{"formula": "monoclinic C4H5N3", "sg": "C2/c, monoclinic", "xc": "ML-r²SCAN + spin-orbit coupling", "linear spin-splitting coefficient for holes [eV Å]": 0.0000}
{"formula": "YCu3As", "sg": "Amm2", "xc": "ML-r2SCAN", "Im ε_inter at ħω = 2 eV": 15.8}
{"formula": "tetragonal InSrLiP2", "sg": "I-4m2, tetragonal", "xc": "ML-HSEsol", "estimated band gap in the presence of spin-orbit coupling [eV]": 1.46}
{"formula": "triclinic EuAgP2S6", "sg": "P-1, triclinic", "xc": "ML-r2SCAN", "DOS spin polarization at E_F [%]": 99}